Estimates for ideal, clean interfaces

P-3m1 MgCl2(0001) on P-3m1 Ac2O3(01-11) | ML-r2SCAN+rVV10 | work per unit area to separate the interface into two free surfaces: 0.51 J m⁻²
osmium(0001)/Sr-terminated orthorhombic perovskite-structured strontium hafnate (101) interface | ML-r2SCAN+rVV10 (remark: this method failed a lab check: a work of adhesion's change between two substrates) | reversible work per unit area to separate the interface into two free surfaces: 0.87 J m⁻²
V6C5(0001) (P3112) on aluminum tetraoxycarbide (110) (Cmc21) | ML-r2SCAN+rVV10 (remark: this method failed a lab check: work of separation) | work per unit area to separate the interface into two free surfaces: 1.71 J m⁻²
barium iodide (100) (Pnma) on Ge2ON2(110) (Cmc21) | ML-r2SCAN+rVV10 | work per unit area to separate the interface into two free surfaces: 0.73 J m⁻²
SrSn2As2(0001) (R-3m) on TbHg(110) (Pm-3m) | ML-r2SCAN+rVV10 | work per unit area to separate the interface into two free surfaces: 1.17 J m⁻²
magnesium(0001)/rock salt-structured sodium chloride (110) interface | ML-r2SCAN+rVV10 (remark: this method failed a lab check: a work of adhesion's change between two substrates) | reversible work per unit area to separate the interface into two free surfaces: 0.33 J m⁻²
YRh2(110) (Fd-3m) on PrHg(110) (Pm-3m) | ML-r2SCAN+rVV10 | work per unit area to separate the interface into two free surfaces: 3.1 J m⁻²
holmium monotelluride (100) (Fm-3m) on RbTbSe2(0001) (R-3m) | ML-r2SCAN+rVV10 (remark: this method failed a lab check: work of separation) | work per unit area to separate the interface into two free surfaces: 0.23 J m⁻²
tantalum dioxide (100) (P42/mnm) on lithium(110) (Im-3m) | ML-r2SCAN+rVV10 | work per unit area to separate the interface into two free surfaces: 1.38 J m⁻²
Pm-3m ScRh3(100) on Pm-3m VTc(100) | ML-r2SCAN+rVV10 | work per unit area to separate the interface into two free surfaces: 5.75 J m⁻²
erbium(0001) (P63/mmc) on indium(I) iodide (001) (Cmcm) | ML-r2SCAN+rVV10 (remark: this method failed a lab check: work of separation) | work per unit area to separate the interface into two free surfaces: 1.7 J m⁻²
germanium selenide (100) (Pnma) on praseodymium(III) oxide (0001) (P-3m1) | ML-r2SCAN+rVV10 | work per unit area to separate the interface into two free surfaces: 0.55 J m⁻²
lanthanum(001)/rock salt-structured niobium nitride (110) interface | ML-r2SCAN+rVV10 (remark: this method has passed no lab check, and failed one on pairs that react) | reversible work per unit area to separate the interface into two free surfaces: 3.08 J m⁻²
LuMg(111) (Pm-3m) on indium antimonide (110) (F-43m) | ML-r2SCAN+rVV10 (remark: this method failed a lab check: work of separation) | work per unit area to separate the interface into two free surfaces: 2.31 J m⁻²
manganese aluminum (001) (P4/mmm) on copper gallium oxide (01-12) (R-3m) | ML-r2SCAN+rVV10 (remark: this method failed a lab check: work of separation) | work per unit area to separate the interface into two free surfaces: 1.81 J m⁻²
nickel disilicide (111) (Fm-3m) on TmIn3(110) (Pm-3m) | ML-r2SCAN+rVV10 | work per unit area to separate the interface into two free surfaces: 1.85 J m⁻²